According to ML-DFT-r2SCAN, YIr2Ge2 (space group #139) has a G-modulus of 83 GPa.
At the ML-r2SCAN+rVV10 with HSE06 band edges level, the CaFe2O4-type strontium yttrium oxide (100)/orthorhombic calcium orthostannate (010) heterointerface shows a VBM of SrY2O4 relative to Ca2SnO4 of 0.4 eV.
According to ML-RPBE, the (11-21) surface of RuAs (space group P-6m2) has an energy of hydrogen adsorption with the revised Perdew–Burke–Ernzerhof (RPBE) functional of -0.2 eV.
At the ML-DFT-r2SCAN level, a pair of Y_Te and Te_Y antisite defects in Y2O2Te (space group #139) (charge: 0) shows a ΔE for site exchange of a nearby atom pair of 10.6 eV.
At the ML-r2SCAN+rVV10 with HSE06 band edges level, the interface between silver(111) and Ca-ended calcium zirconate (010) shows an n-type Schottky barrier height of 2.5 eV.
According to ML-DFT-HSE06, a carbon-on-sulfur substitution in BaB2S4 (space group #66) (remark: further charges may be stable) has a (+1/0) charge transition level above the VBM of 1.4 eV.
At the ML model of a learned potential level, melt-quenched amorphous Ta0.35Ge0.34Y0.31Ox shows a ρ of 5.5 g/cm^3.
At the ML-DFT-r2SCAN level, the (010) surface of Mg2Nd2Te5 (space group P-1) (remark: 4f levels left out) shows a VBM depth below vacuum of 5.3 eV.
According to ML-r2SCAN and HSE06, Ge2Si2O7 (space group #4) has an electronic dielectric constant of 2.6.
At the ML-DFT-r2SCAN level, Gd4MgRh (space group #216) shows a G-modulus of 24 GPa.
At the ML-DFT-r2SCAN level, GaSbTe (space group Pbam) shows a bulk modulus of 16 GPa.
According to ML-r2SCAN with HSE06 band edges, a native oxygen interstitial in V2O5 (space group #8) (in the growth limit that most favours this defect) (remark: further charges may be stable) has a defect formation energy E^f for a mid-gap Fermi level of 1.6 eV.